amorphous Fe63B33W4 / ML-r²SCAN (remark: a learned potential made the glass) / mass density (ρ): 7.85 g/cm3
titanium lanthanum tellurium oxide glass (La/(Ti+La+Te) = 0.3, Te/(Ti+La+Te) = 0.24) / ML-r2SCAN+rVV10 (remark: a learned potential made the glass) / mass density (ρ): 5.14 g/cm3
Mo–Ta–Si glass (57 at.% Mo, 11 at.% Ta and 32 at.% Si) / ML-r²SCAN (remark: a learned potential made the glass) / mass density (ρ): 9.11 g/cm3
strontium lanthanum silicon oxide glass (La/(Sr+La+Si) = 0.31, Si/(Sr+La+Si) = 0.22) / ML-r2SCAN+rVV10 (remark: a learned potential made the glass) / mass density (ρ): 4.80 g/cm3
SiNbScON glass (16.1 at.% Si, 10 at.% Nb, 9.6 at.% Sc, 49.5 at.% O and 14.8 at.% N) / ML-r2SCAN+rVV10 (remark: a learned potential made the glass) / mass density (ρ): 3.67 g/cm3
silicon lanthanum yttrium oxide glass (La/(Si+La+Y) = 0.3, Y/(Si+La+Y) = 0.29) / ML-r2SCAN+rVV10 (remark: a learned potential made the glass) / mass density (ρ): 4.64 g/cm3
titanium tantalum magnesium silicon oxide glass (Ta/(Ti+Ta+Mg+Si) = 0.34, Mg/(Ti+Ta+Mg+Si) = 0.14, Si/(Ti+Ta+Mg+Si) = 0.11) / ML-r2SCAN+rVV10 (remark: a learned potential made the glass) / mass density (ρ): 5.31 g/cm3
amorphous Ge88Ti12 oxide / ML-r2SCAN+rVV10 (remark: a learned potential made the glass) / mass density (ρ): 3.57 g/cm3
titanium niobium oxide glass (Nb/(Ti+Nb) = 0.42) / ML-r2SCAN+rVV10 (remark: a learned potential made the glass) / mass density (ρ): 4.21 g/cm3
W–Si–C glass (79 at.% W, 11 at.% Si and 10 at.% C) / ML-r²SCAN (remark: a learned potential made the glass) / mass density (ρ): 16.38 g/cm3
zirconium titanium yttrium lutetium oxide glass (Ti/(Zr+Ti+Y+Lu) = 0.33, Y/(Zr+Ti+Y+Lu) = 0.15, Lu/(Zr+Ti+Y+Lu) = 0.09) / ML-r2SCAN+rVV10 (remark: a learned potential made the glass) / mass density (ρ): 5.35 g/cm3
amorphous Mo85Nb15 oxide / ML-r2SCAN+rVV10 (remark: a learned potential made the glass) / mass density (ρ): 4.47 g/cm3
amorphous Zn43P40La17 oxide / ML-r2SCAN+rVV10 (remark: a learned potential made the glass) / mass density (ρ): 4.39 g/cm3
amorphous Sb50As4Te26Se20 / ML-r2SCAN+rVV10 (remark: a learned potential made the glass) / mass density (ρ): 5.75 g/cm3
amorphous Ge18As22Se60 / ML-r2SCAN+rVV10 (remark: a learned potential made the glass) / mass density (ρ): 4.24 g/cm3
hafnium niobium yttrium oxide glass (Nb/(Hf+Nb+Y) = 0.4, Y/(Hf+Nb+Y) = 0.18) / ML-r2SCAN+rVV10 (remark: a learned potential made the glass) / mass density (ρ): 6.65 g/cm3